formula & space group & system & functional & remark & result \\
\hline
trigonal Ba₆Cr₃Sc₂GeV₆O₂₇(21̄1̄2) slab & P3̄1m, no. 162 & - & ML-r2SCAN & - & surface formation energy 1.1 J/m^2 \\
β-La₀.₅Ga₁.₅O₃–β-Ga₁.₇₅Al₀.₂₅O₃ heterointerface (substrate: β-Ga₂O₃(2̄01)) & - & - & an ML model of a dielectric-dependent hybrid+SOC & this method failed a lab check & conduction band offset of β-Al₀.₂₅Ga₁.₇₅O₃ with respect to β-Ga₁.₅La₀.₅O₃ -0.3 eV \\
triclinic ordered Na₂CdSiTe₁.₇₅Se₂S₀.₂₅ & P1, no. 1 & - & ML-DD-r2SCANH with spin-orbit coupling & - & estimated energy gap 3.1 eV \\
hexagonal Ca₃La₆Mg₄Se₆O₁₀ & P6₃/m, no. 176 & - & ML-r2SCAN & - & effective mass of a hole (m*_h) 1.2 mₑ \\
(Nb,P)O_x-inserted amorphous SiO₂/HfO₂ (inserted cations: 50% Nb, 50% P) & - & - & ML-r2SCAN & a learned potential made the glass; this method failed a lab check; the HfO2 is largely crystalline & V_t shift -0.38 V \\
VFeSbO6 & P42nm & - & ML-r2SCAN+U and HSE06 & - & high-frequency dielectric constant ε_∞ 5.5 \\
VRu4P3 & I4/mcm & (321) surface & ML-r2SCAN & - & WF 4.7 eV \\
cubic SrMg(110) slab & Pm3̄m, no. 221 & - & ML-r2SCAN & - & WF 2.8 eV \\
IrPdTl & Pnma & (210) surface & ML-r2SCAN & - & DFT-r2SCAN adsorption energy of atomic oxygen 0.6 eV \\
BaNiS2 & Cmcm & - & ML-r2SCAN+rVV10 & - & E_f -1.4 eV/atom \\
amorphous P60Al24La16 oxide & - & - & ML-r2SCAN with HSE06's shift & a learned potential made the glass; this method failed a lab check & estimated E_g (Tauc) 6.9 eV \\
tetragonal BaSr₂BiI₂Br & P4/mmm, no. 123 & - & ML-r2SCAN & - & compression modulus 21 GPa \\